Al0.1875Ga0.8125As0.625P0.375/In0.0625Al0.375Ga0.5625P on In0.375Ga0.625As(001) was studied in ML-HSE06 + spin-orbit coupling (remark: this method failed a lab check), where its VBO (first layer − the second layer) equals 0.27 eV.
Within ML-HSE06 + spin-orbit coupling, CdS0.75Te0.25/In0.6875Ga0.3125As on GaSb(001) (remark: this method failed a lab check) is found to have a VBO (first layer − the second layer) of -0.72 eV.
the Al0.5Ga0.5As0.0625Sb0.9375/In0.25Al0.75As0.25Sb0.75 interface on InAs(001) was studied in ML-HSE06 + spin-orbit coupling (remark: this method failed a lab check), where its VBO (first layer − the second layer) equals 0.18 eV.
Hg0.4375Mg0.5625Te/CdSe0.0625Te0.9375 on CdTe(110) was studied in ML-HSE06 + spin-orbit coupling (remark: this method failed a lab check), where its VBO (first layer − the second layer) equals -0.10 eV.